ML-HSE06+SOC gives the Ga0.3125In0.6875As/AlSb0.8125As0.1875 heterojunction, strained to GaAs0.9375Sb0.0625 (001) (remark: this method failed a lab check) a conduction band discontinuity ΔEc (positive if higher in the second layer) of 0.6 eV.
ML-HSE06+SOC predicts that the In0.5Al0.5As0.9375P0.0625/In0.75Ga0.25As0.5P0.5 heterojunction, strained to MgSe (110) (remark: this method failed a lab check) has a conduction band discontinuity ΔEc (positive if higher in the second layer) of -0.4 eV.
ML-HSE06+SOC predicts that the Al0.25Ga0.75As0.0625Sb0.9375/In0.0625Al0.9375As0.375Sb0.625 heterojunction, strained to In0.125Ga0.875Sb (110) (remark: this method failed a lab check) has a conduction band discontinuity ΔEc (positive if higher in the second layer) of 0.3 eV.
ML-HSE06+SOC gives In0.25Ga0.75As0.125Sb0.875/In0.9375Ga0.0625As on GaSb(001) (remark: this method failed a lab check) a conduction band discontinuity ΔEc (positive if higher in the second layer) of -0.7 eV.
ML-HSE06+SOC predicts that Al0.125Ga0.875As/AlAs0.75Sb0.25 on GaAs(001) (remark: this method failed a lab check) has a conduction band discontinuity ΔEc (positive if higher in the second layer) of -0.1 eV.
ML-HSE06+SOC predicts that the Al0.375Ga0.625P0.5Sb0.5/In0.1875Al0.8125As0.6875Sb0.3125 heterojunction, strained to InP (001) (remark: this method failed a lab check) has a conduction band discontinuity ΔEc (positive if higher in the second layer) of 0.1 eV.
ML-HSE06+SOC predicts that the Hg0.3125Mg0.6875Se0.75Te0.25/AlSb0.8125As0.1875 heterojunction, strained to InAs (110) (remark: this method failed a lab check) has a conduction band discontinuity ΔEc (positive if higher in the second layer) of 0.9 eV.
ML-HSE06+SOC predicts that the GaSb/Al0.3125In0.6875As heterojunction, strained to In0.535Al0.465As (001) (remark: this method failed a lab check) has a conduction band discontinuity ΔEc (positive if higher in the second layer) of -0.6 eV.
ML-HSE06+SOC gives the In0.5Al0.25Ga0.25As/Cd0.4375Mg0.5625S0.8125Se0.1875 heterojunction, strained to AlP (001) (remark: this method failed a lab check) a conduction band discontinuity ΔEc (positive if higher in the second layer) of 0.0 eV.
ML-HSE06+SOC gives the Cd0.3125Zn0.6875Se/Zn0.8125Cd0.125Mg0.0625Se heterojunction, strained to InP (001) (remark: this method failed a lab check) a conduction band discontinuity ΔEc (positive if higher in the second layer) of 0.2 eV.
ML-HSE06+SOC gives the Ge0.3125Si0.6875/Al0.5In0.5P heterojunction, strained to In0.25Al0.75Sb (001) (remark: this method failed a lab check) a conduction band discontinuity ΔEc (positive if higher in the second layer) of 0.7 eV.
ML-HSE06+SOC predicts that In0.0625Al0.9375P0.9375Sb0.0625/Si0.125Ge0.875 on Ge(110) (remark: this method failed a lab check) has a conduction band discontinuity ΔEc (positive if higher in the second layer) of 0.2 eV.
ML-HSE06+SOC gives the InSb0.1875As0.8125/Ga0.4375In0.5625Sb heterojunction, strained to InP (001) (remark: this method failed a lab check) a conduction band discontinuity ΔEc (positive if higher in the second layer) of 0.7 eV.
ML-HSE06+SOC gives the GaP0.625As0.375/Ga0.9375Al0.0625As heterojunction, strained to InP (001) (remark: this method failed a lab check) a conduction band discontinuity ΔEc (positive if higher in the second layer) of -0.2 eV.
ML-HSE06+SOC gives the Hg0.3125Zn0.6875Te/Zn0.5625Cd0.1875Mg0.25Se heterojunction, strained to GaAs (001) (remark: this method failed a lab check) a conduction band discontinuity ΔEc (positive if higher in the second layer) of -0.1 eV.
ML-HSE06+SOC gives MgS/In0.625Al0.375P on AlAs0.5625P0.4375(001) (remark: this method failed a lab check) a conduction band discontinuity ΔEc (positive if higher in the second layer) of -0.3 eV.
ML-HSE06+SOC gives the Ge0.15625Si0.84375/Si0.75Ge0.125Sn0.125 heterojunction, strained to Si0.375Ge0.625 (001) (remark: this method failed a lab check) a conduction band discontinuity ΔEc (positive if higher in the second layer) of 0.3 eV.
ML-HSE06+SOC gives the Al0.5In0.5As/Hg0.1875Zn0.8125S0.5Se0.5 heterojunction, strained to InP (001) (remark: this method failed a lab check) a conduction band discontinuity ΔEc (positive if higher in the second layer) of -0.3 eV.
ML-HSE06+SOC predicts that the Ga0.5In0.5P/Al0.6875In0.3125As heterojunction, strained to GaAs (001) (remark: this method failed a lab check) has a conduction band discontinuity ΔEc (positive if higher in the second layer) of 0.1 eV.
ML-HSE06+SOC predicts that the Ga0.5625In0.4375As/Hg0.25Cd0.75S0.4375Se0.5625 heterojunction, strained to AlAs (001) (remark: this method failed a lab check) has a conduction band discontinuity ΔEc (positive if higher in the second layer) of -0.5 eV.
ML-HSE06+SOC gives the In0.75Ga0.25As0.4375P0.5625/GaAs heterojunction, strained to AlAs (001) (remark: this method failed a lab check) a conduction band discontinuity ΔEc (positive if higher in the second layer) of 0.2 eV.
ML-HSE06+SOC predicts that the In0.6875Ga0.3125As0.3125P0.6875/In0.375Al0.625As0.75P0.25 heterojunction, strained to GaSb (001) (remark: this method failed a lab check) has a conduction band discontinuity ΔEc (positive if higher in the second layer) of 0.5 eV.
ML-HSE06+SOC predicts that the Al0.8125Ga0.1875As0.625Sb0.375/In0.1875Al0.8125As0.25Sb0.75 heterojunction, strained to GaP (001) (remark: this method failed a lab check) has a conduction band discontinuity ΔEc (positive if higher in the second layer) of -0.2 eV.
ML-HSE06+SOC predicts that the Ga0.5625In0.4375Sb/In0.625Ga0.375As0.8125P0.1875 heterojunction, strained to In0.5Ga0.5P (001) (remark: this method failed a lab check) has a conduction band discontinuity ΔEc (positive if higher in the second layer) of -0.3 eV.